All results below come from a machine-learned surrogate that estimates what the named method would give; none is a calculation or measurement. Some random noise has been added.

At the ML-r2SCAN level, the relaxed separation energy per unit area for C40-type TaSi2(10-11) coated with Au(111), with 6.3 atoms/nm² of B at the boundary (remark: not checked against measurements) is 1.6 J/m².
Density functional theory with ML-r2SCAN+rVV10 puts the relaxed adhesion energy (work per area to split the interface, minimized over which surface keeps the impurity) for TaN-ended Ta2N(10-11) (ε-Fe2N structure) covered first with P at an areal density of 2.1 nm^-2 and then with W(110) (remark: this method has passed no lab check, and failed one on pairs that react) at about 3.5 J/m2.
The ML-r2SCAN data give the relaxed interfacial work of separation for Sn(100) on tungsten carbide-type TaN(10-10) with B impurities at 7.9e14 cm⁻² trapped beneath the film (remark: not checked against measurements) as 1.06 J/m².
The predicted relaxed work of separation for CuAu(101) on rock salt-type TaN(110) with H at a coverage of 0.42 ML trapped beneath the film (remark: not checked against measurements), using ML-r2SCAN, is 0.8 J/m2.
Based on ML-r2SCAN+rVV10, the relaxed work of separation (impurity left on the energetically preferred surface) for a layer of TiN(001) on a substrate of C-ended W2C(110) (ζ-Fe2N structure) with 10.0 B atoms per square nanometre sandwiched between them (remark: this method has passed no lab check, and failed one on pairs that react) is estimated at about 1.9 J/m2.
For the interface between Ag(111) and α-cristobalite-type SiO2(101) containing 4.9 H atoms per square nanometre (remark: this method failed a lab check: a work of adhesion's change between two substrates), the ML-r2SCAN+rVV10 relaxed work of adhesion is 0.11 J/m².
Within ML-r2SCAN+rVV10, the work of separation for Fe(110) on TiN(001) (rock salt structure) with a sheet density of 1.1e15 N atoms per cm² between them (remark: this method has passed no lab check, and failed one on pairs that react) comes to 1.4 J/m².
Evaluating the relaxed interfacial work of separation for Al(111) in contact with Nb-ended NbB2(0001) (aluminium diboride structure) across an interface containing 13.7 Cl atoms per square nanometre (remark: not checked against measurements) with ML-r2SCAN gives 0.90 J/m².
This section concerns the Rh(111)/α-silicon nitride-type Si3N4(0001) interface after the addition of B at 1.9 atoms per nm² (remark: not checked against measurements), whose relaxed separation work in ML-r2SCAN is about 2.2 J/m2.
According to ML-r2SCAN+rVV10, the relaxed work of separation (cost per unit area of detaching the film, with the impurity on the more favourable face) for the Ru(0001)/rock salt-type SrO(001) interface with Cl impurities at 1.1e15 cm⁻² (remark: this method failed a lab check: a work of adhesion's change between two substrates) equals about 0.7 J/m².
Density functional theory with ML-r2SCAN puts the interfacial work of separation for Zr-ended orthorhombic perovskite-type CaZrO3(010) covered first with 1/4 ML of N and then with Nb(110) (remark: not checked against measurements) at 1.6 J/m².
